compound & symmetry & system & functional & CBM effective mass [m_e] \\
\hline
W$_5$Se$_{16}$S$_{24}$Br$_{30}$ & P-1, triclinic & - & ML-r²SCAN+rVV10 & 6.2 \\
H4C2O4 & P21/c & - & ML-r²SCAN+rVV10 & 3.1 \\
YKHP$_3$O$_{10}$ & P-1, triclinic & - & ML-DFT-r2SCAN & 0.55 \\
MoKRb$_2$F$_6$ & Fm-3m, cubic & - & ML-r²SCAN+U & 0.52 \\
Zn2(NO4)(OH) & P1 & - & ML-DFT-r2SCAN & 5.3 \\
Cu$_2$La$_2$O$_5$ & Cc, monoclinic & - & ML-r²SCAN+U & 3.9 \\
Sn$_2$Ni$_4$TaTmSb$_4$ & Cc, monoclinic & - & ML-DFT-r2SCAN & 0.68 \\
orthorhombic lanthanum lutetium oxide & - & carriers: electrons & ML-HSE06 with spin-orbit coupling where it matters, over all directions & 3.6 \\
Tl3Ba2NpS6 & C2/m & - & ML-r²SCAN+rVV10 & 7.1 \\
SrSCN·2H$_2$O & C2/c, monoclinic & - & ML-r²SCAN+rVV10 & 1.15 \\
barium molybdate (BaMoO$_4$) & Pna2$_1$, orthorhombic & - & ML-r²SCAN+U & 6.5 \\
Mn$_2$Y$_2$O$_5$ & Pbam, orthorhombic & - & ML-DFT-r2SCAN & 0.61 \\
RbKVSeS2 & C2/m & - & ML-r²SCAN+rVV10 & 2.65 \\
TlHgInCl2 & P21/m & - & ML-r²SCAN+rVV10 & 0.40 \\
ordered CaTe$_{0.125}$S$_{0.875}$ & Fm-3m, cubic & - & ML-DFT-r2SCAN & 0.43 \\
MnCs$_2$Cl$_6$ & Fm-3m, cubic & - & ML-r²SCAN+U & 2.09 \\